Surrogate-model predictions

ML-predicted r2SCAN+rVV10 predicts that Pd(111) in contact with FeB-type TiSi(001) (remark: this method has passed no lab check, and failed one on pairs that react) has a work of separation of 4.19 J/m². ML-predicted r2SCAN+rVV10 gives TiAl$_{3}$(101) [I4/mmm] with a TaN(10$\bar{1}$1) [P$\bar{6}$m2] overlayer a work of separation of 3.36 J/m². ML-predicted r2SCAN+rVV10 predicts that Pd(110) [Fm$\bar{3}$m] with a CoGe(001) [C2/m] overlayer has a work of separation of 3.98 J/m². ML-predicted r2SCAN+rVV10 predicts that Cu$_{2}$CdSnTe$_{4}$(001) [I$\bar{4}$2m] with a NbPd$_{3}$(001) [I4/mmm] overlayer (remark: this method failed a lab check: work of separation) has a work of separation of 2.4 J/m². ML-predicted r2SCAN+rVV10 predicts that Im-3m W(110) on Fm-3m PbTe(100) (remark: this method failed a lab check: work of separation) has a work of separation of 2.09 J/m². ML-predicted r2SCAN+rVV10 predicts that Ni(111) [Fm$\bar{3}$m] with a TaN(100) [Fm$\bar{3}$m] overlayer has a work of separation of 3.59 J/m². ML-predicted r2SCAN+rVV10 predicts that Na$_{2}$S(111) [Fm$\bar{3}$m] with a NbPd$_{3}$(001) [I4/mmm] overlayer (remark: this method failed a lab check: work of separation) has a work of separation of 0.87 J/m². ML-predicted r2SCAN+rVV10 predicts that BN(0001) [P6$_{3}$/mmc] with a ScB$_{12}$(111) [Fm$\bar{3}$m] overlayer (remark: this method failed a lab check: work of separation) has a work of separation of 0.41 J/m². ML-predicted r2SCAN+rVV10 gives Pt$_{3}$Ge$_{2}$(100) [Pnma] with a Pt(100) [Fm$\bar{3}$m] overlayer a work of separation of 3.71 J/m². ML-predicted r2SCAN+rVV10 predicts that CuAu(101) in contact with TiSi$_{2}$(001) (C54 type) (remark: this method has passed no lab check, and failed one on pairs that react) has a work of separation of 2.84 J/m². ML-predicted r2SCAN+rVV10 gives I-43d Y2C3(110) on C2/c Cu6Sn5(100) a work of separation of 1.98 J/m². ML-predicted r2SCAN+rVV10 predicts that Pm-3m AuZn(100) on P3221 SiO2(10-11) (remark: this method failed a lab check: work of separation) has a work of separation of 2.03 J/m².